Machine-learning estimates, not calculations

Within ML-r²SCAN+rVV10, Ag(111)/PbTi$_{3}$O$_{7}$(100) (remark: this method failed a lab check: work of separation) is found to have a work of separation W$_{sep}$ of 0.65 J/m².
ZrGe(001)/TaSe$_{3}$(001) was studied in ML-r²SCAN+rVV10, where its work of separation W$_{sep}$ equals 1.09 J/m².
HgPo(100)/Ni$_{3}$S$_{2}$(10$\bar{1}$1) was studied in ML-r²SCAN+rVV10, where its work of separation W$_{sep}$ equals 1.14 J/m².
Within ML-r²SCAN+rVV10, Be(10$\bar{1}$0)/InBi(102) is found to have a work of separation W$_{sep}$ of 1.25 J/m².
Ta$_{2}$Se(001)/YPt$_{3}$(100) was studied in ML-r²SCAN+rVV10, where its work of separation W$_{sep}$ equals 1.52 J/m².
Within ML-r²SCAN+rVV10, ZrOS(100)/PbS(100) is found to have a work of separation W$_{sep}$ of 1.16 J/m².
NdTe(100)/BaS$_{3}$(001) was studied in ML-r²SCAN+rVV10 (remark: this method failed a lab check: work of separation), where its work of separation W$_{sep}$ equals 1.13 J/m².
Cmcm NbB(010) on Pbca ZnSb(010) was studied in ML-r²SCAN+rVV10 (remark: this method failed a lab check: work of separation), where its work of separation W$_{sep}$ equals 2.69 J/m².
Pm-3m ErMg(111) on P63/mmc Ti2GaN(10-11) was studied in ML-r²SCAN+rVV10, where its work of separation W$_{sep}$ equals 2.68 J/m².
1T'-MoTe$_{2}$(001)/AgCd$_{2}$GaS$_{4}$(110) was studied in ML-r²SCAN+rVV10 (remark: this method failed a lab check: work of separation), where its work of separation W$_{sep}$ equals 0.27 J/m².
Within ML-r²SCAN+rVV10, cubic K₂PtCl₆(110) with an orthorhombic Sr₂Ta₂O₇(010) overlayer is found to have a work of separation W$_{sep}$ of 0.3 J/m².
FeAs$_{2}$(001)/MgMoN$_{2}$(0001) was studied in ML-r²SCAN+rVV10, where its work of separation W$_{sep}$ equals 1.81 J/m².
CoSn(20$\bar{2}$1)/In(001) was studied in ML-r²SCAN+rVV10, where its work of separation W$_{sep}$ equals 1.76 J/m².
Within ML-r²SCAN+rVV10, hexagonal NbN(10$\bar{1}$0)/GaSb(111)A (remark: this method failed a lab check: work of separation) is found to have a work of separation W$_{sep}$ of 0.78 J/m².
Ir(111)/ZnWO$_{4}$(110) was studied in ML-r²SCAN+rVV10 (remark: this method failed a lab check: work of separation), where its work of separation W$_{sep}$ equals 1.46 J/m².
Within ML-r²SCAN+rVV10, Cmcm Pd3Te2(110) on P63/mmc Ti(0001) is found to have a work of separation W$_{sep}$ of 4.01 J/m².
Within ML-r²SCAN+rVV10, TiIr$_{3}$(100)/SnO(001) (remark: this method failed a lab check: work of separation) is found to have a work of separation W$_{sep}$ of 2.61 J/m².
Within ML-r²SCAN+rVV10, P4/mmm Sr2Nb5O9(001) on Pnma FeB(110) is found to have a work of separation W$_{sep}$ of 1.67 J/m².
Within ML-r²SCAN+rVV10, Fm-3m VN(100) on P63/mmc NiSb(10-11) is found to have a work of separation W$_{sep}$ of 2.17 J/m².
NbAu$_{2}$(10$\bar{1}$1)/GaAs(110) was studied in ML-r²SCAN+rVV10 (remark: this method failed a lab check: work of separation), where its work of separation W$_{sep}$ equals 1.71 J/m².
Within ML-r²SCAN+rVV10, CoGe(100)/Sn(100) is found to have a work of separation W$_{sep}$ of 1.88 J/m².
Fd-3m TiW(111) [bcc (111)] on Pnma MoO3(100) was studied in ML-r²SCAN+rVV10 (remark: this method failed a lab check: work of separation), where its work of separation W$_{sep}$ equals 4.68 J/m².
Within ML-r²SCAN+rVV10, RbHoS$_{2}$(0001)/PrOCl(001) is found to have a work of separation W$_{sep}$ of 0.16 J/m².
Fm-3m LaSe(100) on Fm-3m MgO(100) was studied in ML-r²SCAN+rVV10 (remark: this method failed a lab check: work of separation), where its work of separation W$_{sep}$ equals 0.45 J/m².